* Ag5Cu2Ga2 (P-1): ML-DFT-r2SCAN resistivity–mean free path product along the worst axis 14.4 ×10⁻¹⁶ Ω m²
* Au6Ag5Se (Immm): ML-DFT-r2SCAN resistivity–mean free path product along the worst axis 23.4 ×10⁻¹⁶ Ω m²
* Ru2RhSi (P4/mmm): ML-DFT-r2SCAN resistivity–mean free path product along the worst axis 10.3 ×10⁻¹⁶ Ω m²
* SnCu6Ga5 (Cmmm): ML-DFT-r2SCAN resistivity–mean free path product along the worst axis 11.3 ×10⁻¹⁶ Ω m²